Surrogate-model predictions

1. cubic Li3Sb(110)/cubic YNiBi(110): ML-estimated r2SCAN+rVV10 work of separation W_sep 1.76 J m-2
2. hexagonal Re(10-11)/hexagonal LaGa2(10-12): ML-estimated r2SCAN+rVV10 work of separation W_sep 3.36 J m-2
3. cubic Nb(110)/tetragonal MoSi2(101): ML-estimated r2SCAN+rVV10 work of separation W_sep 4.28 J m-2
4. Ti-terminated 211 MAX-structured Ti2GaC(0001)/Sr(001) interface: ML-estimated r2SCAN+rVV10 (remark: this method has passed no lab check, and failed one on pairs that react) work of separation W_sep 1.67 J m-2
5. W(100) (Im-3m)/tetragonal BaZrN2(001): ML-estimated r2SCAN+rVV10 (remark: this method failed a lab check: work of separation) work of separation W_sep 1.59 J m-2
6. orthorhombic BiTaO4(100)/cubic ZnRh2O4(111): ML-estimated r2SCAN+rVV10 work of separation W_sep 1.75 J m-2
7. cubic TbHg(111)/cubic Rh(111): ML-estimated r2SCAN+rVV10 work of separation W_sep 3.77 J m-2
8. Fd-3m TiW(110) [bcc (110)] on Pnnm Bi2O2S(110): ML-estimated r2SCAN+rVV10 (remark: this method failed a lab check: work of separation) work of separation W_sep 3.02 J m-2
9. P63/mmc Ru(10-11) on Pm-3m PdCu3(100): ML-estimated r2SCAN+rVV10 work of separation W_sep 4.33 J m-2
10. Fd-3m Lu2Sn2O7(110) on F-43m InP(110): ML-estimated r2SCAN+rVV10 work of separation W_sep 0.92 J m-2
11. cubic MgPd(110)/hexagonal Zr5Ge3(10-10): ML-estimated r2SCAN+rVV10 work of separation W_sep 2.99 J m-2
12. orthorhombic GeS(001)/orthorhombic Sr2SnS4(100): ML-estimated r2SCAN+rVV10 work of separation W_sep 0.55 J m-2
13. tetragonal Sn(110)/orthorhombic RbO(013): ML-estimated r2SCAN+rVV10 (remark: this method failed a lab check: work of separation) work of separation W_sep 0.34 J m-2
14. cubic GaAs(110)/cubic NaI(110): ML-estimated r2SCAN+rVV10 work of separation W_sep 0.25 J m-2
15. cubic YbPd(110)/hexagonal Ru2B3(10-12): ML-estimated r2SCAN+rVV10 work of separation W_sep 3.22 J m-2
16. orthorhombic MoGe2(001)/cubic ZrCoBi(110): ML-estimated r2SCAN+rVV10 (remark: this method failed a lab check: work of separation) work of separation W_sep 2.76 J m-2
17. rhombohedral LaCuO3(10-14)/cubic KF(100): ML-estimated r2SCAN+rVV10 (remark: this method failed a lab check: work of separation) work of separation W_sep 0.3 J m-2
18. cubic Bi2Ru2O7(111)/cubic HfO2(111): ML-estimated r2SCAN+rVV10 (remark: this method failed a lab check: work of separation) work of separation W_sep 2.1 J m-2
19. tetragonal Ni2B(101)/cubic NdSb(100): ML-estimated r2SCAN+rVV10 work of separation W_sep 2.48 J m-2
20. tetragonal Pd4Se(110)/cubic VRh3(100): ML-estimated r2SCAN+rVV10 work of separation W_sep 4.58 J m-2
21. cubic Cu(100)/orthorhombic Cu3Al(001): ML-estimated r2SCAN+rVV10 work of separation W_sep 3.27 J m-2
22. wurtzite-structured BeO(10−10)/Pt3Sn(111) interface: ML-estimated r2SCAN+rVV10 (remark: this method failed a lab check: a work of adhesion's change between two substrates) work of separation W_sep 0.56 J m-2
23. hexagonal LiPd(10-11)/cubic Ca3SnO(110): ML-estimated r2SCAN+rVV10 (remark: this method failed a lab check: work of separation) work of separation W_sep 1.19 J m-2
24. R-3m Pt2Te3(0001) on Fm-3m CeO2(111): ML-estimated r2SCAN+rVV10 (remark: this method failed a lab check: work of separation) work of separation W_sep 0.51 J m-2
25. hexagonal Dy(10-10)/cubic ErMg(100): ML-estimated r2SCAN+rVV10 work of separation W_sep 2.16 J m-2
26. cubic PdAs2(110)/cubic LaMg2(110): ML-estimated r2SCAN+rVV10 work of separation W_sep 2.98 J m-2
27. orthorhombic Pd3S(001)/hexagonal Re(10-11): ML-estimated r2SCAN+rVV10 work of separation W_sep 3.98 J m-2
28. tetragonal V3B2(110)/tetragonal Sn(100): ML-estimated r2SCAN+rVV10 work of separation W_sep 3.21 J m-2
29. olivine-structured BeAl2O4(100)/Y(0001) interface: ML-estimated r2SCAN+rVV10 (remark: this method failed a lab check: a work of adhesion's change between two substrates) work of separation W_sep 2.48 J m-2
30. Sr-terminated orthorhombic perovskite-structured SrSnO3(010)/Zr(0001) interface: ML-estimated r2SCAN+rVV10 (remark: this method failed a lab check: a work of adhesion's change between two substrates) work of separation W_sep 1.89 J m-2
31. trigonal TiSe2(0001)/rhombohedral TlBiS2(0001): ML-estimated r2SCAN+rVV10 (remark: this method failed a lab check: work of separation) work of separation W_sep 0.27 J m-2
32. orthorhombic Ti3B4(001)/rhombohedral RbDyO2(10-11): ML-estimated r2SCAN+rVV10 (remark: this method failed a lab check: work of separation) work of separation W_sep 1.16 J m-2